ML-r²SCAN predicts that the crystalline PdAlC2/HfO2 interface (remark: a learned potential made the glass; this method failed a lab check) has an effective work function of the metal on the dielectric of 3.86 eV. ML-r²SCAN gives the SrRu/SiO2 interface (remark: a learned potential made the glass; this method failed a lab check) an effective work function of the metal on the dielectric of 2.91 eV. ML-r²SCAN gives NiPb on amorphous HfSiO4 (remark: a learned potential made the glass; this method failed a lab check) an effective work function of the metal on the dielectric of 4.32 eV. ML-r²SCAN predicts that the Ba3Ni/SiO2 interface (remark: a learned potential made the glass; this method failed a lab check) has an effective work function of the metal on the dielectric of 2.79 eV. ML-r²SCAN gives the Re3Mn/SiO2 interface (remark: a learned potential made the glass; this method failed a lab check) an effective work function of the metal on the dielectric of 4.25 eV. ML-r²SCAN gives Zr on amorphous Al2O3 with 2 O/nm² between them (remark: a learned potential made the glass; this method failed a lab check) an effective work function of the metal on the dielectric of 3.66 eV. ML-r²SCAN predicts that the crystalline Ag3Pt/SiO2 interface (remark: a learned potential made the glass; this method failed a lab check) has an effective work function of the metal on the dielectric of 4.42 eV. ML-r²SCAN predicts that the AuBi/HfSiO4 interface (remark: a learned potential made the glass; this method failed a lab check) has an effective work function of the metal on the dielectric of 4.39 eV. ML-r²SCAN gives Ir3Zr on amorphous ZrO2 (remark: a learned potential made the glass; this method failed a lab check) an effective work function of the metal on the dielectric of 4.39 eV. ML-r²SCAN gives Ga3Pb on amorphous HfSiO4 (remark: a learned potential made the glass; this method failed a lab check) an effective work function of the metal on the dielectric of 4.24 eV. ML-r²SCAN gives the V3Al/HfO2 interface (remark: a learned potential made the glass; this method failed a lab check) an effective work function of the metal on the dielectric of 3.71 eV. ML-r²SCAN predicts that the crystalline BaZrN2/ZrO2 interface (remark: a learned potential made the glass; this method failed a lab check) has an effective work function of the metal on the dielectric of 3.65 eV.